Surrogate-model predictions

Calculations on Pbam Bi2Al4O9(001) on P4/nmm ThOS(001) with ML-predicted r2SCAN+rVV10 yield an interfacial work of separation of 0.48 J m⁻².
Calculations on SmRh(100) on ZrSi$_2$(010) with ML-predicted r2SCAN+rVV10 yield an interfacial work of separation of 4.78 J m⁻².
Calculations on Nb$_4$AlC$_3$(0001) on CoGa(110) with ML-predicted r2SCAN+rVV10 yield an interfacial work of separation of 4.26 J m⁻².
Calculations on SnO$_2$(110) on Ca$_2$Si(100) with ML-predicted r2SCAN+rVV10 yield an interfacial work of separation of 1.82 J m⁻².
With ML-predicted r2SCAN+rVV10, we obtain for Pm-3m HoHg(110) on Cmcm CaPtO3(010) (remark: this method failed a lab check: work of separation) an interfacial work of separation of 4.64 J m⁻².
Calculations on Tm(0001) on MgH$_2$(110) with ML-predicted r2SCAN+rVV10 (remark: this method failed a lab check: work of separation) yield an interfacial work of separation of 1.7 J m⁻².
With ML-predicted r2SCAN+rVV10, we obtain for RuAl(110) on HfSi(111) (FeB structure) (remark: this method has passed no lab check, and failed one on pairs that react) an interfacial work of separation of 3.67 J m⁻².
Calculations on Ti$_2$O(0001) on Nb$_4$AlC$_3$(0001) with ML-predicted r2SCAN+rVV10 yield an interfacial work of separation of 4.62 J m⁻².
With ML-predicted r2SCAN+rVV10, we obtain for Pd$_7$Se$_2$(10$\bar{1}$) on Zr$_3$Ge(100) an interfacial work of separation of 4.33 J m⁻².
Calculations on Tm(10$\bar{1}$0) on Pt(100) with ML-predicted r2SCAN+rVV10 yield an interfacial work of separation of 5.61 J m⁻².
Calculations on KZnF$_3$(100) on RbLuS$_2$(0001) with ML-predicted r2SCAN+rVV10 yield an interfacial work of separation of 0.33 J m⁻².
Calculations on P42/mnm Ti2N(110) on C2/c Ta2O5(100) with ML-predicted r2SCAN+rVV10 (remark: this method failed a lab check: work of separation) yield an interfacial work of separation of 2.86 J m⁻².